{"formula": "FeTc", "sg": "P42/mmc, tetragonal", "case": "(102) face", "xc": "ML-r²SCAN", "work function φ [eV]": 4.57}
{"formula": "CrMnZn", "sg": "Imm2, orthorhombic", "case": "(101) face", "xc": "ML-r²SCAN", "work function φ [eV]": 3.95}
{"formula": "Nb2CuSi2", "sg": "P4/mbm", "case": "(100) surface", "xc": "ML-r²SCAN", "work function φ [eV]": 4.40}
{"formula": "Mn3Sn", "sg": "Pm-3n, cubic", "case": "(110) face", "xc": "ML-r²SCAN", "work function φ [eV]": 4.13}
{"formula": "YZrGa", "sg": "I4/mmm, tetragonal", "case": "(001) face", "xc": "ML-r²SCAN", "work function φ [eV]": 2.83}
{"formula": "Fe12Co9Ge2C6", "sg": "Fm-3m, cubic", "case": "(110) face", "xc": "ML-r²SCAN", "work function φ [eV]": 4.43}
{"formula": "Pt6CuIn", "sg": "P4/mmm, tetragonal", "case": "(001) face", "xc": "ML-r²SCAN", "work function φ [eV]": 4.82}
{"formula": "CuIr7", "sg": "Fm-3m", "case": "(110) surface", "xc": "ML-r²SCAN", "work function φ [eV]": 5.05}
{"formula": "Ag4Au4In", "sg": "I4/mmm", "case": "(001) surface", "xc": "ML-r²SCAN", "work function φ [eV]": 4.46}
{"formula": "Zr4Cu3", "sg": "I4/mmm", "case": "(112) surface", "xc": "ML-r²SCAN", "work function φ [eV]": 3.59}
{"formula": "Sc8TcCu2", "sg": "I4/mmm, tetragonal", "case": "(001) face", "xc": "ML-r²SCAN", "work function φ [eV]": 3.27}
{"formula": "La2Ir6B", "sg": "Fm-3m", "case": "(110) surface", "xc": "ML-r²SCAN", "work function φ [eV]": 3.84}
{"formula": "Y5Fe9Co2Ag2", "sg": "Cm, monoclinic", "case": "(001) face", "xc": "ML-r²SCAN", "work function φ [eV]": 3.20}
{"formula": "ZrTa7Nb8Si32", "sg": "R-3", "case": "(11-26) surface", "xc": "ML-r²SCAN", "work function φ [eV]": 4.40}
{"formula": "Tb2RhGe3", "sg": "Fmmm, orthorhombic", "case": "(113) face", "xc": "ML-r²SCAN", "work function φ [eV]": 3.94}
{"formula": "Mg2MnWN4", "sg": "P-3m1, trigonal", "case": "(10-13) face", "xc": "ML-r²SCAN", "work function φ [eV]": 3.52}